Properties predicted by machine learning for materials that may not exist

Mg3In2Ge3 (space group Cmcm) | ML-r²SCAN | plasma frequency: 3.80 eV
Nb5Si3Bi (space group P4_332) | ML-r²SCAN | plasma frequency: 2.67 eV
AuIn3Al (space group Cm) | ML-r²SCAN | plasma frequency: 6.37 eV
Sc2RhCuAl4 (space group Amm2) | ML-r²SCAN | plasma frequency: 3.76 eV
Sr2CoPdO4 (space group P4/mmm) | ML-r2SCAN+U | plasma frequency: 2.23 eV
YMg7Ag5 (space group Imm2) | ML-r²SCAN | plasma frequency: 4.46 eV
MnY4Cu (space group I-43m) | ML-r²SCAN | plasma frequency: 1.43 eV
Cu6Zn2Si (space group C2/m) | ML-r²SCAN | plasma frequency: 7.40 eV